Machine-learning estimates, not calculations

* P6_3/mmc Ti3AlC2(0001)/Pm-3m PrMg(100): ML-r2SCAN+rVV10 ideal work of separation 2.4 J/m^2
* Pnnm CuSe2(010)/R-3m Bi(01-12): ML-r2SCAN+rVV10 ideal work of separation 0.42 J/m^2
* Pm-3m BaNbO3(100)/Pnnm NiSb2(101): ML-r2SCAN+rVV10 ideal work of separation 1.31 J/m^2
* I4/m Hf5Te4(110)/P6_3/mmc Ho(10-10): ML-r2SCAN+rVV10 ideal work of separation 1.75 J/m^2
* Fm-3m Co2MnGe(100)/P6_3/mmc PtSb(10-10): ML-r2SCAN+rVV10 ideal work of separation 2.7 J/m^2
* Fd-3m LiGa(111)/Fm-3m AcH2(111): ML-r2SCAN+rVV10 ideal work of separation 1.22 J/m^2
* F-43m BN(100)/Cmcm MgTi2O5(110): ML-r2SCAN+rVV10 ideal work of separation 2.29 J/m^2
* Fm-3m YSe(100)/P4mm BaTiO3(100): ML-r2SCAN+rVV10 (remark: this method failed a lab check: work of separation) ideal work of separation 2.64 J/m^2
* Pm-3n W(110)/Fm-3m Al(111): ML-r2SCAN+rVV10 ideal work of separation 4.23 J/m^2
* P-6m2 TaN(10-10)/I4/mcm Ni2B(101): ML-r2SCAN+rVV10 ideal work of separation 2.27 J/m^2
* Cmcm TiSi2(021)/R-3m RbYS2(11-20): ML-r2SCAN+rVV10 (remark: this method failed a lab check: work of separation) ideal work of separation 0.91 J/m^2
* Pm-3m LiTl(110)/Fddd TiSi2(111): ML-r2SCAN+rVV10 ideal work of separation 1.32 J/m^2
* I4_1md NbP(103)/Pm-3m TiTc(111): ML-r2SCAN+rVV10 ideal work of separation 4.05 J/m^2
* P63/mmc Tc(0001) on I41/a BaWO4(001): ML-r2SCAN+rVV10 (remark: this method failed a lab check: work of separation) ideal work of separation 1.04 J/m^2
* P2_1/m MoTe2(001)/F-43m CdTe(111)A: ML-r2SCAN+rVV10 (remark: this method failed a lab check: work of separation) ideal work of separation 0.27 J/m^2
* P4_132 Mo3Al2C(100)/Cmcm Hf3AlN(021): ML-r2SCAN+rVV10 ideal work of separation 4.53 J/m^2